Estimated by a model fitted to DFT

wurtzite GaN, nearest-neighbour pair of Y at a site normally held by Ga and the V_N defect by ML-predicted HSE06 → pair binding energy for a Fermi level at the conduction band's bottom 0.94 eV
zircon-type HfSiO4, F_O-Mn_Hf pair by ML-predicted HSE06 → fixed-charge binding energy for F_O(+1) + Mn_Hf(-2) → F_O–Mn_Hf(-1) 1.31 eV
alpha-quartz GeO2 (space group P3121), N atom occupying an O site paired with Sn in place of one Ge atom by estimated HSE06 (remark: shallow levels aren't counted) → (+3/+2) level measured from the valence band maximum 0.45 eV
In0.5Ga0.5As, with In and Ga in alternate (001) planes (the real alloy is mostly random), Al on the In site next to interstitial Fe by estimated HSE06 → binding energy (positive if they attract) (Al_In(0) + Fe_i(0) → Al_In–Fe_i(0)) 0.05 eV
alpha-Ge, B substituting for Ge next to a F atom at an interstitial site by estimated HSE06 (remark: shallow levels aren't counted) → 0/-2 level, VBM-referenced 0.58 eV
h-BN (space group P63/mmc), carbon replacing a boron atom paired with a Hf_B substitution by surrogate HSE06 → binding energy of the pair in charge state 0 1.26 eV
3C-SiC, Te on C's site next to a vacancy of C by surrogate HSE06 (remark: shallow levels aren't counted) → ε(+4/+2) referenced to the valence band edge 0.62 eV
zinc-blende SiGe, nearest-neighbor pair of a Na_i interstitial and aluminum at a germanium site, an ordered alloy by surrogate HSE06 → binding energy associated with Al_Ge(-1) + Na_i(+1) → Al_Ge–Na_i(0) 0.45 eV